Estimated by a model fitted to DFT

1. zinc-blende SiGe, complex of fluorine in place of one germanium atom and strontium at a silicon site, an ordered alloy: surrogate HSE06 (remark: shallow levels aren't counted) thermodynamic charge transition level (+1/0) from the valence band 0.75 eV
2. θ-Al2O3, Be interstitial beside an Al interstitial: ML-predicted HSE06 (remark: shallow levels aren't counted) +1/-1 thermodynamic level (from VBM) 6.25 eV
3. zinc-blende GaAs, complex of an aluminum atom occupying a gallium site and a K_Ga substitution: ML-estimated HSE06 (remark: shallow levels aren't counted) transition level above valence band (-1/-2) 0.58 eV
4. C (Fd-3m), Si_C substitution beside Re substituting for C: ML-HSE06 (remark: shallow levels aren't counted) thermodynamic charge transition level (+1/0) from the valence band 3.93 eV